Formula & Symmetry & System & Theory & Remark & Result \\
\hline
TiGa₃–N-terminated diamond (001) interface & - & - & ML-r2SCAN with HSE06 band edges & this method failed a lab check & barrier height ΦBn 3.2 eV \\
Co₂MnFeS₄ & I4̄, no. 82 & As_{S} & ML-HSE06 hybrid DFT & further charges may be stable & ε(0/1-) − Ev 0.9 eV \\